Within ML-r²SCAN, Rb₂LiLuCl₆ (P1̄) is found to have a r2SCAN electronic dielectric constant of 2.7.

Sr₃ZnGeN₄ (Pnna) was studied in ML-HSE06, where its clamped-ion dielectric permittivity ε(∞) equals 5.3.

Rb₆Ga₂Mo₆O₂₃ (P2/c) was studied in ML-PBEsol+U, where its clamped-ion dielectric permittivity ε(∞) equals 3.1.

Within ML-HSE06, titanium(IV) nitride (Ti₃N₄) (I4̄3d) is found to have a clamped-ion dielectric permittivity ε(∞) of 13.

Cd2GeSiN4 (I-4) was studied in ML-HSE06, where its clamped-ion dielectric permittivity ε(∞) equals 5.3.

Within ML-r2SCANh, Ba₃HgSi₄O₁₂ (P2₁/m) is found to have a clamped-ion dielectric permittivity ε(∞) of 2.8.

Within ML-HSE06, AgNd₃Ti₂O₉ (P2₁/c) is found to have a clamped-ion dielectric permittivity ε(∞) of 4.7.

Within ML-r²SCAN, Na₂W₂Se₇ (Pnma) is found to have a clamped-ion dielectric permittivity ε(∞) of 7.4.